# A fitted model's guesses for known or invented materials

Fm-3m SrCl2(111) on F-43m InAs(110) / ML-r2SCAN+rVV10 with HSE06 band edges / VBO (SrCl₂ relative to InAs): -3.25 eV
TiO₂ (101) [I4₁/amd]/cubic GaSb (100) heterostructure / ML-r2SCAN+rVV10 with HSE06 band edges / VBO (TiO₂ relative to GaSb): -3.56 eV